La2Cu3GaAl4 in P-4m2; ML-r²SCAN; lowest plasmon: 13.6 eV
TbAl8Cu2PdRh in P4/mnc; ML-r²SCAN; lowest plasmon: 16.2 eV
Au7In2Zn2 in C2/m; ML-r²SCAN; lowest plasmon: 9.9 eV
BaSr2In3P3Pd2Au4 in Immm; ML-r²SCAN; lowest plasmon: 11.7 eV
SrCu2Sn2 in C2/m; ML-r²SCAN; lowest plasmon: 12.3 eV
Sr6LaZn4Pd19Au2 in Pmm2; ML-r²SCAN; lowest plasmon: 8.5 eV
Sc2Pt3Si5 in Ibam; ML-r²SCAN; lowest plasmon: 19.3 eV
In4Te2S in R-3m; ML-r²SCAN; lowest plasmon: 13.4 eV
ScSn3GeP3Rh3 in Fm-3m; ML-r²SCAN; lowest plasmon: 17.6 eV
Ac4PdN in C2/c; ML-r²SCAN; lowest plasmon: 10.1 eV
Hf12Mg6BC3N12 in C2; ML-r²SCAN; lowest plasmon: 17.3 eV
Ba4RhCu2In in P-6m2; ML-r2SCAN+rVV10; lowest plasmon: 7.1 eV